Approximate values: calculated results with some random noise added.

At the approximate r2SCAN level, the 3D migration energy barrier Em for antimony hopping between interstitial positions in ZnSe (q = +1) is 0.5 eV.
With exchange and correlation described by approximate r2SCAN, the 3D migration energy barrier Em for antimony hopping between interstitial positions in CdTe (q = +3) is about 0.20 eV.
Q: What is the approximate r2SCAN 3D migration energy barrier Em for tantalum hopping between interstitial positions in bixbyite Y2O3 (q = +2, unpaired electrons: 3) (remark: If the spin changes on the way, to 1 unpaired electrons, the barrier in r2SCAN could be as low as 2.12 eV; If the spin changes on the way, to 1 unpaired electrons, the barrier in HSE06 could be as low as 2.26 eV)? A: 2.02 eV.
Applied to vacancy-mediated lanthanum diffusion on the indium sublattice in InP (q = -3) (remark: The r2SCAN search in 216 sites also met a path whose top is at only about 1.9 eV), approximate HSE06 gives the 3D migration energy barrier Em as about 2.1 eV.
The approximate HSE06 number for the energy barrier for migration along [0 0 1] of Ga migration by the interstitial mechanism in SiO2 (P3221, α-quartz, charge +3) is 0.67 eV.
In the case of zirconium hopping between interstitial positions in GaAs (q = +2, unpaired electrons: 2) (remark: The search reached its limit of time before it had tried every likely hop, so a lower path is likelier than usual; If the spin changes on the way, to 0 unpaired electrons, the barrier in r2SCAN could be as low as 1.20 eV; If the spin changes on the way, to 0 unpaired electrons, the barrier in HSE06 could be as low as 1.32 eV), the 3D migration energy barrier Em from approximate r2SCAN is 1.47 eV.
Using approximate r2SCAN, we find that the energy barrier for migration along [0 0 1] for nickel hopping between interstitial positions in zircon-type HfSiO4 (q = 0) is about 0.24 eV.
The predicted energy barrier for migration along [1 0 0] for Pd migration by the interstitial mechanism in HfZrO4 (Pc, ordered ferroelectric, charge +2), using approximate HSE06, is about 2.36 eV.
Result for silicon hopping between interstitial positions in rhombohedral TaLiO3 (q = +2), approximate HSE06 level, 3D migration energy barrier Em: 3.27 eV.
Approximate r2SCAN 3D migration energy barrier Em for N migration by the interstitial mechanism in AlAs (F-43m, zinc-blende, charge 0, unpaired electrons: 1): about 1.36 eV.
